Estimates, from a fitted model

ML-estimated enthalpy of formation [eV/atom]:
NdAlTlF7 -3.62
Ba4 Eu3 O17 Rh3 Si2 -2.77
B2 Se3 -0.23
Ca2HPO5 -2.91
LiAlCu2CO5 -1.87
Hg1 Se4 Sm2 -1.57
K1 Sc1 Se2 -1.84
Cu1 O5 Si2 (Cmcm) -2.56